Surrogate-model predictions

surrogate r2SCAN+rVV10 run on WC(11-20) grown on LaGaO3(001) (remark: this method failed a lab check: work of separation) finished: W_sep = 2 J/m²
surrogate r2SCAN+rVV10 run on P4/mmm MnPt(001) on Pm-3m NbRh3(110) finished: W_sep = 4.8 J/m²
surrogate r2SCAN+rVV10 run on TiRe(100) grown on Ti8C5(01-12) finished: W_sep = 6.4 J/m²
surrogate r2SCAN+rVV10 run on P63/mcm Sc5Ge3(0001) on Im-3m Mo(111) finished: W_sep = 4.1 J/m²
surrogate r2SCAN+rVV10 run on V(110)/ZrC(001) (remark: this method has passed no lab check, and failed one on pairs that react) finished: W_sep = 3.9 J/m²
surrogate r2SCAN+rVV10 run on ZrSe3(001) grown on SrZnF4(001) finished: W_sep = 0.3 J/m²
surrogate r2SCAN+rVV10 run on TiRu(111) grown on VB(010) finished: W_sep = 4.8 J/m²
surrogate r2SCAN+rVV10 run on ZnSb2O6(100) grown on IrF3(10-11) finished: W_sep = 1.2 J/m²
surrogate r2SCAN+rVV10 run on Hf2Te(001) grown on Ag(100) finished: W_sep = 1.4 J/m²
surrogate r2SCAN+rVV10 run on Pm-3n V3Si(100) on Fm-3m CaO(100) (remark: this method failed a lab check: work of separation) finished: W_sep = 1.7 J/m²
surrogate r2SCAN+rVV10 run on Ra(110) grown on Ti3O(0001) finished: W_sep = 1.6 J/m²
surrogate r2SCAN+rVV10 run on Sn(110) grown on Ti3InN(110) finished: W_sep = 3.4 J/m²
surrogate r2SCAN+rVV10 run on Zr(0001)/Ta-terminated Ta2N(10−11) (remark: this method has passed no lab check, and failed one on pairs that react) finished: W_sep = 4.5 J/m²
surrogate r2SCAN+rVV10 run on P41212 SiO2(101) on C2/c Ta2O5(100) finished: W_sep = 2.1 J/m²
surrogate r2SCAN+rVV10 run on BaMoO3(111) grown on Ag(100) finished: W_sep = 2 J/m²
surrogate r2SCAN+rVV10 run on LuIr2(100) grown on perovskite CaSnO3(100) (remark: this method failed a lab check: work of separation) finished: W_sep = 2.5 J/m²
surrogate r2SCAN+rVV10 run on CuAu(101) on Mo5Si3(101) (W5Si3 structure) (remark: this method has passed no lab check, and failed one on pairs that react) finished: W_sep = 3.1 J/m²
surrogate r2SCAN+rVV10 run on I-4 Zr3Te(110) on P42/mnm SnO2(100) (remark: this method failed a lab check: work of separation) finished: W_sep = 5.4 J/m²
surrogate r2SCAN+rVV10 run on Au(001)/Ti-terminated Ti3SiC2(0001) (remark: this method has passed no lab check, and failed one on pairs that react) finished: W_sep = 4.6 J/m²
surrogate r2SCAN+rVV10 run on LaGaO3(110) grown on InPS4(100) finished: W_sep = 1.1 J/m²
surrogate r2SCAN+rVV10 run on RuO2(101) grown on rhombohedral GeTe(11-20) (remark: this method failed a lab check: work of separation) finished: W_sep = 1 J/m²
surrogate r2SCAN+rVV10 run on Fm-3m ScB12(100) on Fd-3m C(100) (remark: this method failed a lab check: work of separation) finished: W_sep = 5.5 J/m²
surrogate r2SCAN+rVV10 run on Ba2CaWO6(110) grown on SnF3(100) finished: W_sep = 1.5 J/m²
surrogate r2SCAN+rVV10 run on I4/mmm VNi3(001) on Fddd RuGa2(010) (remark: this method failed a lab check: work of separation) finished: W_sep = 4 J/m²
surrogate r2SCAN+rVV10 run on TaN(10-10) [P-6m2] grown on IrGe4(10-11) finished: W_sep = 0.9 J/m²
surrogate r2SCAN+rVV10 run on P21/c LaTaO4(100) on P63mc ZnO(11-20) finished: W_sep = 1 J/m²
surrogate r2SCAN+rVV10 run on YPt2(100) grown on LiGa(111) finished: W_sep = 2.2 J/m²
surrogate r2SCAN+rVV10 run on ZrC(100) grown on Al(110) finished: W_sep = 2.4 J/m²
surrogate r2SCAN+rVV10 run on Pm-3m HfRu(100) on I-42m Zr3GeO8(001) (remark: this method failed a lab check: work of separation) finished: W_sep = 4.1 J/m²
surrogate r2SCAN+rVV10 run on Ti2GaC(10-10) grown on hexagonal GaN(10-10) (remark: this method failed a lab check: work of separation) finished: W_sep = 1.6 J/m²
surrogate r2SCAN+rVV10 run on TiRu(100) grown on cubic CdS(100) (remark: this method failed a lab check: work of separation) finished: W_sep = 2.7 J/m²
surrogate r2SCAN+rVV10 run on Pd3S(001) grown on HfRu(110) finished: W_sep = 3.4 J/m²